{"formula": "molybdenum sulfide Mo7S12", "sg": "C2/m", "xc": "ML-HSE06 hybrid DFT", "estimated energy gap [eV]": 0.46}
{"formula": "amorphous Si0.51Mg0.22B0.15Al0.12O0.95N0.47", "xc": "ML-r²SCAN+rVV10", "remark": "a learned potential made the glass", "density (d) [g/cm³]": 2.69}
{"formula": "interface between TaB and SiGe(110)", "xc": "ML-r2SCAN meta-GGA", "specific interface energy γi [J/m²]": 1.72}
{"formula": "ZrTiSbP", "sg": "P-6m2", "xc": "ML-r2SCAN meta-GGA", "enthalpy of formation [eV per atom]": -1.13}
{"formula": "HoAs(100)/RuSi(100) contact, lattice match 2", "xc": "ML-r²SCAN+rVV10 with HSE06 band edges", "remark": "this method failed a lab check; 4f levels left out", "electron injection barrier [eV]": 0.41}
{"formula": "Na2SnHgTe2S2", "sg": "I-42d", "xc": "ML-r²SCAN+rVV10", "K0 [GPa]": 26.4}
{"formula": "amorphous Sb82Al18 oxynitride with 26% N", "xc": "ML-HSE06 hybrid DFT", "remark": "a learned potential made the glass", "estimated gap with tail states [eV]": 2.74}
{"formula": "TlI3 (thallium(I) triiodide)", "sg": "R-3c", "xc": "ML-HSE06 hybrid DFT", "estimated energy gap [eV]": 0.98}
{"formula": "Ti3Mo electrode on amorphous ZrO2, with 2 O/nm² at the interface", "xc": "ML-r2SCAN meta-GGA", "remark": "a learned potential made the glass; this method failed a lab check", "EWF [eV]": 3.69}
{"formula": "GaB4As5", "sg": "C2221", "case": "(001) surface", "xc": "ML-r²SCAN+rVV10", "ionization energy [eV]": 5.15}
{"formula": "Ba3Ge7Ga2", "sg": "R-3m", "xc": "ML-r2SCAN meta-GGA", "electron-phonon resistivity at 300 K [μΩ·cm]": 75}
{"formula": "K0.5Na0.5NbO3/PbHfO3 heterojunction, (001) orientation, at the in-plane lattice constant of PbTiO3", "xc": "an ML model of a dielectric-dependent hybrid+SOC", "remark": "this method failed a lab check", "VBO (K0.5Na0.5NbO3 relative to PbHfO3) [eV]": -0.82}